Fm-3m Au(110) on Pa-3 RuS2(100); ML-r2SCAN+rVV10 (remark: this method failed a lab check); work of separation W_sep: 1.54 J m-2
AcGeNa(001) surface (space group P4/nmm, #129); an ML model of the study of adsorption in HSE06+D4 (starting from r2SCAN's structures); adsorption energy of hydrogen from HSE06 with the D4 dispersion correction: 0.10 eV
ScPd on Ge(110); ML-r2SCAN with HSE06 band edges (remark: this method failed a lab check); n-type SBH: 0.43 eV
Ni6TiZr5 (space group Immm, #71); ML-r2SCAN; formation energy from the elements: -0.33 eV/atom
As2OSr4 (space group I4/mmm, #139), Ge_As defect; ML-r2SCAN+rVV10 with HSE06 band edges (remark: further charges may be stable); E(0/+1) - E_VBM: 0.29 eV
PdSrZn2 (space group Immm, #71); ML-r2SCAN+rVV10; ωp: 5.06 eV
CuScO2(11-20)/KZnF3(100), coincidence cell 3; ML-r2SCAN+rVV10 (remark: this method failed a lab check); work of separation W_sep: 1.47 J m-2
Cd5Se4Te(101) surface (space group Imm2, #44); ML-r2SCAN+rVV10; E_vac − E_VBM: 5.80 eV
Rb6BaSi8O20 (space group P4/mbm); ML-r2SCAN; optical dielectric constant: 2.40
Ba2Ca2N3 (space group P-1, #2); ML-r2SCAN+rVV10; bulk elastic modulus: 48.6 GPa
CaO3Zr (space group P21/c, #14); ML-r2SCAN+U (remark: without LO-TO splitting); ω_max(Γ): 740 1/cm
Ga4HgMgS4Te4 (space group P1, #1); ML-HSE06+D3; predicted E_gap: 2.34 eV
KRaEuMoO6 (space group P1); ML-r2SCAN; predicted E_gap: 0.38 eV
Bi2O21S6 (space group P-1, #2), N_O defect; ML-HSE06 (remark: further charges may be stable); acceptor ionization energy (-1/0): 1.87 eV
CrRhCl6 (space group C2); ML-r2SCAN+U; formation energy from the elements: -1.16 eV/atom
AlNi2Zr(110) surface (space group Fm-3m, #225); ML-r2SCAN; electron work function: 3.85 eV
PtSi deposited on 4H-SiC(0001); ML-r2SCAN with HSE06 band edges (remark: this method failed a lab check); n-type SBH: 1.83 eV
Fe2O7Si2 (space group P21/c, #14); ML-r2SCAN; low-frequency dielectric constant: 11.0
F5Na2Sb (space group P212121, #19); ML-r2SCAN (remark: without LO-TO splitting); ω_max(Γ): 542 1/cm
GaTi2 (space group I4/mmm, #139); ML-HSE06; predicted E_gap: 0.00 eV
Ge5O4N4 (space group Pca21), (110) surface; ML-r2SCAN; E_vac − E_VBM: 6.70 eV
AuC2V3 (space group P-3m1, #164); ML-r2SCAN; formation energy from the elements: -0.49 eV/atom
Mo2NbZr (space group P4/mmm, #123); ML-r2SCAN; formation energy from the elements: 0.01 eV/atom
BiNa2SbSe4 (space group P-6m2, #187); ML-HSE06; predicted E_gap: 1.21 eV